Within ML-HSE06 with spin–orbit coupling, scandium/Sn<sub>0.125</sub>Si<sub>0.875</sub>, pseudomorphic on Si<sub>0.25</sub>Ge<sub>0.75</sub>(001) is found to have an estimated E<sub>g</sub>(Sc) of 1.90 eV.
Within ML-DFT-r2SCAN, Ba<sub>3</sub>ZrAg<sub>2</sub>F<sub>14</sub> (space group Cmcm) (T = 300 K) is found to have a percentage of κ<sub>lat</sub> carried by phonon coherences of 49.9.
Within ML-DFT-r2SCAN, Ca2Mg5Al (space group P4122) is found to have an inverse volume compressibility of 34 GPa.
A neutral Se vacancy in MgHgSe2 (space group C2/m) was studied in ML-r2SCAN+rVV10, where its change in net magnetic moment per vacancy equals 0.000 μB.
CaInIrO<sub>6</sub> (space group P-31c) was studied in ML-DFT-r2SCAN, where its magnetization M equals 0.167 μ_B/atom.
Within ML-r2SCAN shifted to the HSE06 gap, K<sub>9</sub>Ce<sub>2</sub>Pa<sub>6</sub>CN<sub>17</sub> (space group Cm) is found to have an Abbe coefficient of 9.7.
La<sub>5</sub>Y<sub>5</sub>Mg<sub>2</sub>O<sub>16</sub> (space group I4/m) was studied in ML-DFT-r2SCAN, where its cohesive energy equals 6.70 eV atom⁻¹.
Within ML-DFT-r2SCAN, Mo<sub>11</sub>Cr<sub>5</sub> (space group Pm) is found to have a crystallographic density D<sub>x</sub> of 9.3 g/cm³.
Pm<sub>3</sub>Pd<sub>20</sub>P<sub>7</sub> (space group Fm-3m) was studied in ML-DFT-r2SCAN, where its Im ε<sub>inter</sub> at ħω = 3 eV equals 10.7.
Within ML-r2SCAN and HSE06, NiRhIO<sub>6</sub> (space group P-31c) is found to have an ionic dielectric constant of 4.8.
Zn<sub>3</sub>Mo<sub>9</sub>Ir<sub>4</sub>Au<sub>2</sub> (space group R3) was studied in ML-DFT-r2SCAN, where its root mean square (RMS) electron velocity on the Fermi surface equals 3.04 ×10⁵ m/s.
HfRhPt (space group P6<sub>3</sub>/mmc) was studied in ML-DFT-r2SCAN, where its minimum plasma frequency equals 3.79 eV.